crystal	symmetry	case	method	remark	transition level above valence band (0/-1) [eV]
GeK2Se3	P-1	Sb on the Se site	ML-DFT-HSE06	further charges may be stable	1.6
BaClO2Sb	Cmcm	C on the O site	ML-DFT-HSE06	further charges may be stable	2.1
RhS3Sb	Pnma	Se on the S site	ML-r2SCAN with HSE06 band edges	further charges may be stable	1.3
barium hexafluorohafnate (BaHfF6)	Cmme	Nb on the Hf site	ML-r2SCAN with HSE06 band edges	further charges may be stable	7.4
hafnia (HfO2)	Pnma	Zr on the Hf site	ML-DFT-HSE06	further charges may be stable	5.1
AlCuMg2Se4	I-42m	Be on the Al site	ML-r2SCAN with HSE06 band edges	further charges may be stable	0.8
AgCsO	I4/mmm	N on the O site	ML-r2SCAN+rVV10 with HSE06 band edges	further charges may be stable	2.3
Bi2Ca13Ge7P14Si	P-1	antisite P on the Ge sublattice	ML-r2SCAN with HSE06 band edges	further charges may be stable	0.9
Zn2SiO4	I-42d	N on O's site	ML-DFT-HSE06	further charges may be stable	3.0
Al4O8Ti	C2/m	antisite Al on the Ti sublattice	ML-r2SCAN with HSE06 band edges	further charges may be stable	1.6
molybdenum ditelluride (MoTe2)	P63/mmc	Nb on the Mo site	ML-r2SCAN+rVV10 with HSE06 band edges	further charges may be stable	0.1
Ga5Hf2InS16Sr4	P-1	P on the Hf site	ML-r2SCAN+rVV10 with HSE06 band edges	further charges may be stable	1.1